glassy Au12Se38Te24Ti26 / ML-r2SCAN with HSE06's shift (remark: a learned potential made the glass; this method failed a lab check) / estimated E_g (Tauc): 1.34 eV
Ca-doped Rh at 450 K / ML-r2SCAN / intergranular segregation free energy: -1.27 eV